Formula	Space group	Theory	Result
Cr2GeMo6O14	R-3c	ML-r2SCAN+U and HSE06	electronic permittivity 6.91
monoclinic Ba2HfZrCr3N10	P21, monoclinic	ML-HSE	electronic permittivity 6.76
DyY2Zr3N3O6	Pnma	ML-HSE	electronic permittivity 5.34
monoclinic FrTa(PO4)2	C2/m, monoclinic	ML-HSE	electronic permittivity 2.68
rhombohedral Ba4CaO5	R-3m, rhombohedral	ML-PBE0	electronic permittivity 3.65
AgFeO2	P2/m	ML-HSE	electronic permittivity 6.10
orthorhombic Na2GeSiS4	Pmn21, orthorhombic	ML-r²SCAN	electronic permittivity 4.95
orthorhombic ZnSiO3	Fmmm, orthorhombic	ML-r²SCAN	electronic permittivity by r2SCAN 2.86
monoclinic Cs2MgSnS4	C2, monoclinic	ML-HSEsol	electronic permittivity 3.62
tetragonal Ag3Ga2AlSe6	I-4, tetragonal	ML-HSE06+D3	electronic permittivity 6.56
NaLiOsCl6	P-31c	ML-r2SCAN and r2SCAN+rVV10	electronic permittivity 3.78
Rb2GeSe3	C2/m	ML-HSEsol	electronic permittivity 3.87
Ra2Sr2NiO5	F-43m	ML-PBE0	electronic permittivity 3.80
cubic TlPaO3	Pm-3m, cubic	ML-r²SCAN	electronic permittivity by r2SCAN 5.52
triclinic Y4Al3InSe12	P1, triclinic	ML-r²SCAN	electronic permittivity by r2SCAN 6.72
orthorhombic La3In2BiSe9	Cmce, orthorhombic	ML-HSE	electronic permittivity 8.5